Approximate values from a learned model

ML-HSE06 + spin-orbit coupling run on GaAs0.6875Sb0.3125/AlAs0.75P0.25 on InP(001) (remark: this method failed a lab check) finished: electron barrier from the first layer into the second = 0.1 eV
an ML model of a dielectric-dependent hybrid + spin-orbit coupling run on CaHfO₃/PbHf₀.₅Ti₀.₅O₃ heterojunction, coherently strained to (001)-oriented SrTiO₃ (remark: this method failed a lab check) finished: hole barrier from the first layer into the second = -1.3 eV
ML-r²SCAN+rVV10 run on Tl(0001)–TaSi₂(112̄1) interface (remark: this method failed a lab check) finished: work of separation = 1.4 J/m²
ML-HSE06 run on S₃Si₂Te (C2) finished: predicted band gap = 2.9 eV
ML-r²SCAN+rVV10 with HSE06 band edges run on P-3m1 BaMg2P2(0001) on P-421m BaSe3(100) finished: valence offset (film less substrate) = 0.6 eV
ML-r²SCAN with HSE06 band edges run on Cu₂MoSe₄ (I4̄2m), antisite Mo on the Se sublattice (remark: further charges may be stable) finished: transition level above valence band (+1/0) = 0.7 eV
ML-r2SCAN run on Ag₂O₃Ta (C2/m) finished: predicted band gap = 0.0 eV
ML-r²SCAN with HSE06 band edges run on HfW₂/SiGe(110) Schottky junction (remark: this method failed a lab check) finished: electron barrier = 0.5 eV
ML-r2SCAN run on zirconium nickel tin (ZrNiSn) (F4̄3m), (100) slab, from the bulk band edges finished: ionization potential = 4.3 eV
ML-r²SCAN with HSE06's shift run on amorphous SiO₂-CaO-Al₂O₃ (31.8 mol% CaO and 2.6 mol% Al₂O₃, balance SiO₂) (remark: a learned potential made the glass; this method failed a lab check) finished: predicted Tauc gap = 6.6 eV
ML-r²SCAN+rVV10 with HSE06 band edges run on Fm-3m Au(111) on P63mc AlN(0001)A (remark: this method failed a lab check) finished: electron barrier = 3.0 eV
ML-r²SCAN+rVV10 run on Au(001)–ThO₂(110) interface (remark: this method failed a lab check) finished: work of separation = 0.9 J/m²
ML-HSE06 run on NdSe₃Yb (Cmcm) (remark: 4f levels left out) finished: predicted band gap = 1.0 eV
ML-r2SCAN run on Pt₃Ru₂SnTaTi (Cmm2) finished: resistivity at 300 K = 47 μΩ cm
ML-r2SCAN run on ScH₂/BeTe(001) Schottky junction finished: interface energy = 0.0 J/m²
ML-r2SCAN run on copper molybdate (CuMoO₄) (P1̄), (011̄) slab, from the bulk band edges finished: ionization potential = 7.3 eV
ML-r²SCAN with HSE06 band edges run on BaNaO₉P₃ (P2₁2₁2₁), N dopant on an O site (remark: further charges may be stable) finished: transition level above valence band (0/-1) = 2.4 eV
ML-r2SCAN run on AgLuO₂ (P6₃/mmc) (remark: without LO-TO splitting) finished: highest zone-center phonon frequency = 649 cm⁻¹
ML-HSE06 + spin-orbit coupling run on GaSb/GaAsSb (Sb fraction 0.8125) heterojunction, coherently strained to (110)-oriented InP (remark: this method failed a lab check) finished: electron barrier from the first layer into the second = 0.0 eV
ML-r2SCAN run on BaCaLuO₆Sb (P1̄) finished: mean electron effective mass = 0.5 electron masses
ML-r²SCAN+rVV10 run on GeAs2S (Pmn21), (011) surface finished: surface energy = 0.5 J/m²
ML-r2SCAN run on Al3O3(PO4) (R3m), (11-20) surface, from the bulk band edges finished: ionization potential = 8.4 eV
ML-HSE06 run on AgLaO₈S₂ (P3̄m1) finished: electronic permittivity = 2.6
ML-r2SCAN run on Tb2Sn2O7 (Fd-3m) finished: formation energy = -2.9 eV per atom
ML-HSE06 run on As₃GaIn₂ (Imm2), Mg dopant on a Ga site (remark: further charges may be stable) finished: transition level above valence band (0/-1) = 0.0 eV
ML-r2SCAN run on Nb (I4/mmm), dilute Rh solute finished: heat of solution from its element = -1.3 eV
ML-r²SCAN+rVV10 with HSE06 band edges run on LiOH(001) on a ZrGeO₄(112) substrate finished: valence offset (film less substrate) = 0.1 eV
ML-r²SCAN+rVV10 with HSE06 band edges run on Ba₂BiInSe₅ (Cmc2₁), Mg dopant on an In site (remark: further charges may be stable) finished: transition level above valence band (+1/0) = 0.1 eV
ML-r2SCAN run on NaMgScTeSe2 (R-3m), neutral Te vacancy, Te-rich finished: formation energy = 3.2 eV
ML-r²SCAN+rVV10 run on Ca₂CdS₂Se (Cmcm), (061) slab finished: ionization potential = 5.3 eV
ML-r²SCAN+rVV10 with HSE06 band edges run on CaS(100) on a CaAgAs(101̄0) substrate finished: valence offset (film less substrate) = -2.8 eV
ML-r2SCAN run on C49-TiSi2 on AlN(000-1) finished: interface energy = 2.1 J/m²